Estimates, from a fitted model

For each compound: ML-estimated indentation hardness [GPa]; ML-estimated bulk modulus [GPa]
HgCeSi = 3.1 74
Be3P2 = 9 100
Cd3Si3SSe8 = 2.1 37
OW2 = 13 320
Sr3Na2Ge6O16 = 6.3 78
Sc5Ge3 = 7.2 90
La0.7Yb0.3BO3 = 9 130
Hg0.97Cd0.03S = 0.8 36
Ti2BS = 11 160
LuNbS4 = 2.9 68
RbBr0.92I0.08 = 0.08 14
Ir3ZrC = 9 280
Ni12As5 = 4.3 170
AlZr4C3 (space group P6_3/mmc, hexagonal) = 7.6 160
Hf4Mg3CaO12 = 12 180
Mg5.7Al0.3Ge2Si = 5.2 55